Formula & Method & Remark & Density [g/cm^3] \\
\hline
strontium aluminum yttrium oxynitride glass (Al/(Sr+Al+Y) = 0.19, Y/(Sr+Al+Y) = 0.13, N/(N+O) = 0.18) & ML-r2SCAN+rVV10 & a learned potential made the glass & 4.37 \\
Sn0.61Ga0.28Zn0.11O1.75 glass & ML-r2SCAN+rVV10 & a learned potential made the glass & 6.23 \\
Zn0.49W0.19Sn0.19Al0.13O1.635 glass & ML-r2SCAN+rVV10 & a learned potential made the glass & 5.95 \\
In0.43Ga0.32Sn0.19Hf0.06O1.625 glass & ML-r2SCAN+rVV10 & a learned potential made the glass & 6.56 \\
amorphous Al51Hf27Sr22 oxide & ML-r2SCAN+rVV10 & a learned potential made the glass & 5.28 \\
amorphous Sn54Si41Ge5 oxide & ML-r2SCAN+rVV10 & a learned potential made the glass & 4.53 \\
Ti0.64Al0.36O1.82 glass & ML-r2SCAN+rVV10 & a learned potential made the glass & 3.70 \\
Ga0.25Bi0.13La0.08Se0.54 glass & ML-r2SCAN+rVV10 & a learned potential made the glass & 5.58 \\
Si0.47Te0.29S0.24 glass & ML-r2SCAN+rVV10 & a learned potential made the glass & 3.24 \\
amorphous Si86Ta14 oxynitride with 55% N & ML-r2SCAN+rVV10 & a learned potential made the glass & 3.85 \\
amorphous Si48Al27Sr25 oxide & ML-r2SCAN+rVV10 & a learned potential made the glass & 3.06 \\
Y0.35Zr0.28La0.23Sr0.14O1.57 glass & ML-r2SCAN+rVV10 & a learned potential made the glass & 5.36 \\